Learned estimates of DFT results (not simulated directly):

Zr15O29(SeO3) in P1 / ML-DFT-r2SCAN / bulk elastic modulus: 187 GPa
NpAs (neptunium arsenide) in I-4m2, #119, (100) slab / ML-r²SCAN+rVV10 / vacuum work function: 3.5 eV
SrIr4Zn8 in P21, #4 / ML-DFT-r2SCAN / predicted Eg: 0.0 eV
amorphous Ni77Al23 / ML-DFT-r2SCAN (remark: a learned potential made the glass) / formation energy per atom (E_form): -0.2 eV atom⁻¹